Machine-learning estimates, not calculations

Cu(111) (Fm-3m) on top of Y5Si3(0001) (P63/mcm) was studied in ML-r2SCAN+rVV10, where its work of separation equals 2.51 J/m².
Pnma Ru4Si3(001) on Pnma ZrPtGe(001) was studied in ML-r2SCAN+rVV10, where its work of separation equals 3.6 J/m².
Within ML-r2SCAN+rVV10, Pm-3m CsCl(100) on R-3 CaSnO3(10-14) is found to have a work of separation of 0.64 J/m².
Within ML-r2SCAN+rVV10, CaO(100) (Fm-3m) on top of SrGd2O4(001) (Pnma) is found to have a work of separation of 1.08 J/m².
Within ML-r2SCAN+rVV10, Cu(110) (Fm-3m) on top of MoSi2(101) (I4/mmm) is found to have a work of separation of 3.27 J/m².
Within ML-r2SCAN+rVV10, the Ni2B(101)–CoAl(110) interface (remark: this method has passed no lab check, and failed one on pairs that react) is found to have a work of separation of 4.24 J/m².
Within ML-r2SCAN+rVV10, Co2FeAl(110) (Fm-3m) on top of Ca(100) (Fm-3m) is found to have a work of separation of 2.37 J/m².
Within ML-r2SCAN+rVV10, Fm-3m LaMg3(111) on Pm-3m TiRe(111) is found to have a work of separation of 3.34 J/m².
Nb(110) (Im-3m) on top of Ag2BaS2(10-11) (P-3m1) was studied in ML-r2SCAN+rVV10 (remark: this method failed a lab check: work of separation), where its work of separation equals 2.12 J/m².
Fddd TiSi2(111) on Fm-3m Co2MnGa(110) was studied in ML-r2SCAN+rVV10, where its work of separation equals 3.41 J/m².
Within ML-r2SCAN+rVV10, ZrSi2(001) (Cmcm) on top of Xe(110) (Fm-3m) (remark: this method failed a lab check: work of separation) is found to have a work of separation of 0.19 J/m².
TlBiS2(10-14) (R-3m) on top of ThSe2(101) (Pnma) was studied in ML-r2SCAN+rVV10, where its work of separation equals 0.66 J/m².
LiPb(10-11) (R-3m) on top of TaP(001) (I41md) was studied in ML-r2SCAN+rVV10, where its work of separation equals 2.58 J/m².
Within ML-r2SCAN+rVV10, BaS(100) (Fm-3m) on top of La2O2Se(01-11) (P-3m1) is found to have a work of separation of 0.5 J/m².
Within ML-r2SCAN+rVV10, NdMg2(100) (Fd-3m) on top of BaAg5(10-10) (P6/mmm) is found to have a work of separation of 1.85 J/m².
Within ML-r2SCAN+rVV10, TiSi2(010) (Fddd) on top of SrNbO3(010) (Pnma) is found to have a work of separation of 1.86 J/m².